Estimates for ideal, clean interfaces

Calculations on P63/mmc Zr(10-10) on R-3c PrAlO3(01-12) with estimated r2SCAN+rVV10 (remark: this method failed a lab check: work of separation) yield an interfacial work of separation of 2.04 J/m^2.

With estimated r2SCAN+rVV10, we obtain for C2/c Pd5B2(201) on Pnnm Pd2B(010) an interfacial work of separation of 3.27 J/m^2.

Calculations on a WSe₂ (0001) (P6₃/mmc)/B (10-11) (R-3m) junction with estimated r2SCAN+rVV10 yield an interfacial work of separation of 0.76 J/m^2.

Calculations on a NiTe₂ (0001) (P-3m1)/CsS (010) (Immm) junction with estimated r2SCAN+rVV10 (remark: this method failed a lab check: work of separation) yield an interfacial work of separation of 0.33 J/m^2.

Calculations on I-42d CdGeAs2(101) on Pnma SrZnO2(001) with estimated r2SCAN+rVV10 yield an interfacial work of separation of 0.82 J/m^2.

With estimated r2SCAN+rVV10, we obtain for a PrB₆ (111) (Pm-3m)/LaBO₃ (011) (Pnma) junction (remark: this method failed a lab check: work of separation) an interfacial work of separation of 0.9 J/m^2.

With estimated r2SCAN+rVV10, we obtain for Cmcm V2B3(010) on I4/m Nb5Te4(110) an interfacial work of separation of 2.36 J/m^2.

Calculations on a Ti₆O (10-10) (P-31c)/Cu₃Au (111) (Pm-3m) junction with estimated r2SCAN+rVV10 yield an interfacial work of separation of 3.45 J/m^2.

With estimated r2SCAN+rVV10, we obtain for a CuAl₂ (110) (I4/mcm)/Ta₂Se (001) (P4/nmm) junction an interfacial work of separation of 0.67 J/m^2.

Calculations on Fd-3m LuIr2(100) on I4/mmm Hf3Te2(001) with estimated r2SCAN+rVV10 yield an interfacial work of separation of 1.57 J/m^2.

Calculations on a Pt₃Te₄ (0001) (R-3m)/TmTl (110) (Pm-3m) junction with estimated r2SCAN+rVV10 yield an interfacial work of separation of 1.54 J/m^2.

Calculations on a Sc₅Si₃ (0001) (P6₃/mcm)/K₂O (111) (Fm-3m) junction with estimated r2SCAN+rVV10 (remark: this method failed a lab check: work of separation) yield an interfacial work of separation of 1.83 J/m^2.

With estimated r2SCAN+rVV10, we obtain for I4/mmm In(101) on Cmcm SrSn(001) an interfacial work of separation of 1.08 J/m^2.

With estimated r2SCAN+rVV10, we obtain for a SrTiO₃ (100) (Pm-3m)/BeTe (100) (F-43m) junction an interfacial work of separation of 1.85 J/m^2.

With estimated r2SCAN+rVV10, we obtain for a SnTe (111) (Fm-3m)/Te₂O₅ (100) (P2₁) junction an interfacial work of separation of 1.48 J/m^2.

With estimated r2SCAN+rVV10, we obtain for I4/mmm Bi2O2Se(103) on Imma BaPbO3(001) an interfacial work of separation of 1.14 J/m^2.

With estimated r2SCAN+rVV10, we obtain for an Au (111) (Fm-3m)/AlP (100) (F-43m) junction (remark: this method failed a lab check: work of separation) an interfacial work of separation of 1.8 J/m^2.

With estimated r2SCAN+rVV10, we obtain for a MgO₂H₂ (0001) (P-3m1)/BaSiO₃ (001) (P2₁2₁2₁) junction an interfacial work of separation of 0.71 J/m^2.

Calculations on Fm-3m Pt(110) on I4/m Ti5Te4(110) with estimated r2SCAN+rVV10 yield an interfacial work of separation of 2.63 J/m^2.

Calculations on P21/m ZrTe3(001) on P63/mmc LaSeF(10-10) with estimated r2SCAN+rVV10 (remark: this method failed a lab check: work of separation) yield an interfacial work of separation of 0.24 J/m^2.

With estimated r2SCAN+rVV10, we obtain for I-42d ZnSnAs2(110) on P63/mmc CaIn2P2(0001) an interfacial work of separation of 1.43 J/m^2.

With estimated r2SCAN+rVV10, we obtain for a Tb (10-11) (P6₃/mmc)/LiPb (10-11) (R-3m) junction an interfacial work of separation of 2.16 J/m^2.

Calculations on the α-cristobalite-type SiO₂ (001)–V (110) interface with estimated r2SCAN+rVV10 (remark: this method failed a lab check: a work of adhesion's change between two substrates) yield an interfacial work of separation of 3.17 J/m^2.

Calculations on a Co₂MnAl (111) (Fm-3m)/CaZn₂As₂ (0001) (P-3m1) junction with estimated r2SCAN+rVV10 (remark: this method failed a lab check: work of separation) yield an interfacial work of separation of 2.82 J/m^2.